Machine-learning estimates, not calculations

| compound | method | remark | work of separation [J m⁻²] |
|---|---|---|---|
| YGe(010) [Cmcm]/InGaAs$_{2}$(001) [P$\bar{4}$m2] [zincblende (100)] | ML-predicted r²SCAN+rVV10 | this method failed a lab check: work of separation | 1.87 |
| HfB$_{2}$(0001) [P6/mmm]/As$_{2}$S$_{3}$(010) [P2$_{1}$/c] | ML-predicted r²SCAN+rVV10 | this method failed a lab check: work of separation | 3.69 |
| TiGe$_{2}$(111) [Fddd]/TaN(11$\bar{2}$0) [P$\bar{6}$m2] | ML-predicted r²SCAN+rVV10 | - | 2.73 |
| Os(0001) on a N-ended ε-Fe2N-type Ta$_{2}$N(11$\bar{2}$1) substrate | ML-predicted r²SCAN+rVV10 | this method has passed no lab check, and failed one on pairs that react | 3.6 |
| P6222 NbSi2(10-10) on C2/m Pt3Si(10-1) | ML-predicted r²SCAN+rVV10 | - | 3.92 |
| ScSb(100) [Fm$\bar{3}$m]/Cr(111) [Im$\bar{3}$m] | ML-predicted r²SCAN+rVV10 | - | 2.06 |
| Fd-3m LuIr2(100) on P6/mmm BaAg5(11-21) | ML-predicted r²SCAN+rVV10 | - | 2.64 |
| CaF$_{2}$(111) [Fm$\bar{3}$m]/NaInS$_{2}$(10$\bar{1}$1) [R$\bar{3}$m] | ML-predicted r²SCAN+rVV10 | - | 0.4 |
| LaRu$_{2}$(100) [Fd$\bar{3}$m]/Cd(10$\bar{1}$1) [P6$_{3}$/mmc] | ML-predicted r²SCAN+rVV10 | - | 2.39 |
| ThNiSn(110) [F$\bar{4}$3m]/RuSb$_{2}$(101) [Pnnm] | ML-predicted r²SCAN+rVV10 | - | 2.23 |
| Ta$_{2}$AlC(0001) [P6$_{3}$/mmc]/CdTe(111)B [F$\bar{4}$3m] | ML-predicted r²SCAN+rVV10 | this method failed a lab check: work of separation | 2.63 |
| MoP(10$\bar{1}$1) [P$\bar{6}$m2]/CoSi$_{2}$(111) [Fm$\bar{3}$m] | ML-predicted r²SCAN+rVV10 | - | 3.13 |
| PbS(100) [Fm$\bar{3}$m]/CoF$_{2}$(100) [P4$_{2}$/mnm] | ML-predicted r²SCAN+rVV10 | - | 0.38 |
| P4/mmm CuAu(001) on P-3m1 Mg3Sb2(10-11) | ML-predicted r²SCAN+rVV10 | this method failed a lab check: work of separation | 1.95 |
| Pnnm FeP2(010) on F-43m SiC(110) | ML-predicted r²SCAN+rVV10 | - | 2.39 |
| V(100) [Im$\bar{3}$m]/RbO(001) [Immm] | ML-predicted r²SCAN+rVV10 | this method failed a lab check: work of separation | 0.34 |
| Cu(111) [Fm$\bar{3}$m]/MnF$_{2}$(101) [P4$_{2}$/mnm] | ML-predicted r²SCAN+rVV10 | this method failed a lab check: work of separation | 0.7 |
| HfMo$_{2}$(111) [Fd$\bar{3}$m]/BaO(100) [Fm$\bar{3}$m] | ML-predicted r²SCAN+rVV10 | this method failed a lab check: work of separation | 1.89 |
| NbB$_{2}$(10$\bar{1}$1) [P6/mmm]/GeTe(11$\bar{2}$0) [R3m] | ML-predicted r²SCAN+rVV10 | this method failed a lab check: work of separation | 1.32 |
| YB$_{2}$(10$\bar{1}$0) [P6/mmm]/Ca$_{2}$Ge(001) [Pnma] | ML-predicted r²SCAN+rVV10 | this method failed a lab check: work of separation | 2.56 |
| P42/mnm TaO2(100) on Fm-3m TiN(100) | ML-predicted r²SCAN+rVV10 | - | 1.83 |
| Hf$_{3}$Al$_{3}$C$_{5}$(0001) [P6$_{3}$/mmc]/VB(001) [Cmcm] | ML-predicted r²SCAN+rVV10 | - | 3.91 |
| I4/mcm Hf2Si(001) on Fm-3m Ag(100) | ML-predicted r²SCAN+rVV10 | - | 3.28 |
| HfO$_{2}$(100) [Pca2$_{1}$]/Bi$_{2}$MgO$_{6}$(100) [P4$_{2}$/mnm] | ML-predicted r²SCAN+rVV10 | - | 1.91 |